Estimated by a model fitted to DFT

tetragonal Si3Ge (112) [diamond structure (110)]/spinel MgSc2S4 (110); surrogate r²SCAN+rVV10; ideal work of separation (W_sep): 1.1 J/m²
P63/mmc Hf(10-10) on F-43m AgI(110); surrogate r²SCAN+rVV10 (remark: this method failed a lab check: work of separation); ideal work of separation (W_sep): 1.7 J/m²
cubic TiRu (100)/cubic SrTiO3 (100); surrogate r²SCAN+rVV10 (remark: this method failed a lab check: work of separation); ideal work of separation (W_sep): 2.82 J/m²
Al3Sc (111) on B-ended ZrB2 (0001); surrogate r²SCAN+rVV10 (remark: this method has passed no lab check, and failed one on pairs that react); separation work: 3.94 J/m²